Q: What does ML-r²SCAN shifted to the HSE06 gap give for triclinic potassium tetratungstate (P-1, #2)?
A: The direct contribution to the absorption coefficient at 589 nm is 0.0 per μm.

Q: What does ML-r²SCAN shifted to the HSE06 gap give for trigonal Y2Hf2BaO8 (P-3, #147)?
A: The direct contribution to the absorption coefficient at 589 nm is 0.0 per μm.

Q: What does ML-r²SCAN+rVV10 shifted to the HSE06 gap give for orthorhombic Nb6NaCl19 (Pmma, #51)?
A: The direct contribution to the absorption coefficient at 589 nm is 3.5 per μm.

Task: estimate the ML-r²SCAN+rVV10 shifted to the HSE06 gap result for cubic Zn3O4Se2Te (P213, #198).
Answer: direct contribution to the absorption coefficient at 589 nm 0.0 per μm

Task: estimate the ML-r²SCAN+rVV10 shifted to the HSE06 gap result for monoclinic AuHgRbS2 (P2/c, #13).
Answer: direct contribution to the absorption coefficient at 589 nm 0.0 per μm

Q: What does ML-r²SCAN shifted to the HSE06 gap + spin-orbit coupling give for tetragonal ordered Mg0.5Zn0.5BeTe2 (I-4, #82)?
A: The direct contribution to the absorption coefficient at 589 nm is 0.0 per μm.

Q: What does ML-r²SCAN+rVV10 shifted to the HSE06 gap give for Si28H30N4NiO8 (P-1)?
A: The direct contribution to the absorption coefficient at 589 nm is 0.0 per μm.

Task: estimate the ML-r²SCAN+rVV10 shifted to the HSE06 gap result for triclinic N18H14Rh4 (P-1, #2).
Answer: direct contribution to the absorption coefficient at 589 nm 0.0 per μm

Q: What does ML-r²SCAN shifted to the HSE06 gap give for triclinic Lu2ZnSeO3 (P1, #1)?
A: The direct contribution to the absorption coefficient at 589 nm is 0.0 per μm.

Task: estimate the ML-r²SCAN+rVV10 shifted to the HSE06 gap result for monoclinic SnAl6Te10 (C2, #5).
Answer: direct contribution to the absorption coefficient at 589 nm 0.2 per μm

Q: What does ML-r²SCAN shifted to the HSE06 gap + spin-orbit coupling give for tetragonal TlU2NaRb2O8 (I4mm, #107)?
A: The direct contribution to the absorption coefficient at 589 nm is 0.0 per μm.

Q: What does ML-r²SCAN+U shifted to the HSE06 gap give for rhombohedral PaMnF6 (R-3, #148)?
A: The direct contribution to the absorption coefficient at 589 nm is 0.0 per μm.

Q: What does ML-r²SCAN shifted to the HSE06 gap give for tetragonal LiCuReB4PbO12 (P-4m2, #115)?
A: The direct contribution to the absorption coefficient at 589 nm is 0.0 per μm.

Q: What does ML-r²SCAN+rVV10 shifted to the HSE06 gap give for monoclinic Ce2CuK3Te6 (C2/m, #12)?
A: The direct contribution to the absorption coefficient at 589 nm is 28.7 per μm.

Q: What does ML-r²SCAN shifted to the HSE06 gap give for Ba2GeF6 (Cmce)?
A: The direct contribution to the absorption coefficient at 589 nm is 0.0 per μm.

Q: What does ML-r²SCAN+rVV10 shifted to the HSE06 gap give for trigonal MgSr2S3 (P-3m1, #164)?
A: The direct contribution to the absorption coefficient at 589 nm is 0.0 per μm.